Machine-learning estimates, not calculations

compound & theory & remark & work of separation [J/m²] \\
\hline
fcc Ag (111)/chalcopyrite CuBS$_{2}$ (103) stack & ML-r²SCAN+rVV10 & this method failed a lab check: work of separation & 0.93 \\
tetragonal NbAs (001)/tetragonal BaSrTi$_{2}$O$_{6}$ (110) [perovskite (100)] stack & ML-r²SCAN+rVV10 & this method failed a lab check: work of separation & 2.57 \\
Co (0001) on a LaGaO$_{3}$ (010) (orthorhombic perovskite structure) substrate & ML-r²SCAN+rVV10 & this method failed a lab check: a work of adhesion's change between two substrates & 1.98 \\
cubic ScPt (111)/cubic VH$_{2}$ (111) stack & ML-r²SCAN+rVV10 & - & 2.28 \\
orthorhombic V$_{3}$B$_{4}$ (110)/tetragonal Ca$_{4}$As$_{2}$O (001) stack & ML-r²SCAN+rVV10 & this method failed a lab check: work of separation & 1.36 \\
Cmcm CrB(111) on P63mc CdBr2(0001) [4H polytype] & ML-r²SCAN+rVV10 & this method failed a lab check: work of separation & 0.31 \\
fcc Al (111)/tetragonal Ti$_{5}$Te$_{4}$ (100) stack & ML-r²SCAN+rVV10 & - & 0.58 \\
tetragonal potassium tetrachloroplatinate (100)/cubic strontium fluoride (111) stack & ML-r²SCAN+rVV10 & - & 0.23 \\
cubic PtSn$_{2}$ (111)/rhombohedral CaGa$_{2}$As$_{2}$ (10-14) stack & ML-r²SCAN+rVV10 & this method failed a lab check: work of separation & 0.89 \\
δ-ZnCl$_{2}$ (100)/cubic PbS (111) stack & ML-r²SCAN+rVV10 & - & 0.31 \\
TiSi$_{2}$ (010) [Cmcm]/orthorhombic ScAlN$_{2}$ (100) [wurtzite (11-20)] stack & ML-r²SCAN+rVV10 & this method failed a lab check: work of separation & 2.07 \\
hcp Os (10-11)/orthorhombic YCuS$_{2}$ (100) stack & ML-r²SCAN+rVV10 & this method failed a lab check: work of separation & 2.13 \\
tetragonal Ba$_{2}$CaWO$_{6}$ (101)/monoclinic NiPS$_{3}$ (001) stack & ML-r²SCAN+rVV10 & - & 0.61 \\
orthorhombic Sb$_{2}$S$_{3}$ (100)/monoclinic HfSe$_{3}$ (101) stack & ML-r²SCAN+rVV10 & - & 0.41 \\
Rh (111) on a TiO$_{2}$ (101) (anatase structure) substrate & ML-r²SCAN+rVV10 & this method failed a lab check: a work of adhesion's change between two substrates & 1.2 \\
cubic ScAl$_{3}$ (110)/hexagonal VB$_{2}$ (10-12) stack & ML-r²SCAN+rVV10 & - & 3.69 \\
tetragonal CuGaS$_{2}$ (101)/hexagonal BeO (10-10) stack & ML-r²SCAN+rVV10 & - & 0.4 \\
orthorhombic TiGe$_{2}$ (001)/hexagonal Co (0001) stack & ML-r²SCAN+rVV10 & - & 3.83 \\
B2 TiRe (111)/fluorite-type HgF$_{2}$ (111) stack & ML-r²SCAN+rVV10 & this method failed a lab check: work of separation & 4.56 \\
P-6m2 TaN(10-11) on I-42d CuBSe2(101) & ML-r²SCAN+rVV10 & this method failed a lab check: work of separation & 2.35 \\
cubic Cs$_{2}$TeBr$_{6}$ (100)/PbFCl-type NdOCl (001) stack & ML-r²SCAN+rVV10 & - & 0.21 \\
cubic SrF$_{2}$ (110)/cubic Cu$_{3}$NbSe$_{4}$ (110) stack & ML-r²SCAN+rVV10 & - & 0.52 \\
cubic CoSi$_{2}$ (110)/cubic RuAl (100) stack & ML-r²SCAN+rVV10 & - & 5.41 \\
Ni (001) on a Ta$_{2}$O$_{5}$ (100) (B-type pentoxide structure) substrate & ML-r²SCAN+rVV10 & this method failed a lab check: a work of adhesion's change between two substrates & 1.44 \\
orthorhombic Sb$_{2}$S$_{3}$ (100)/orthorhombic CaBr$_{2}$ (010) stack & ML-r²SCAN+rVV10 & - & 0.22 \\
Cmcm YGe(001) on Fm-3m Ni(111) & ML-r²SCAN+rVV10 & - & 2.94 \\
tetragonal InBi (001)/A15 Cr$_{3}$Si (100) stack & ML-r²SCAN+rVV10 & - & 1.93 \\
FeB-type ZrGe (001)/tetragonal InGaSb$_{2}$ (100) [zincblende (110)] stack & ML-r²SCAN+rVV10 & this method failed a lab check: work of separation & 1.2 \\
D0a TaNi$_{3}$ (100)/tetragonal Nb$_{4}$N$_{5}$ (100) stack & ML-r²SCAN+rVV10 & - & 2.95 \\
hexagonal Ni$_{3}$N (0001)/cubic ZrN (100) stack & ML-r²SCAN+rVV10 & - & 3.23 \\
tetragonal MoO$_{2}$ (100)/cubic TiIr$_{3}$ (100) stack & ML-r²SCAN+rVV10 & - & 3.41 \\
P63/mmc Ti2AlN(0001) on Im-3m Fe(110) & ML-r²SCAN+rVV10 & - & 5.3 \\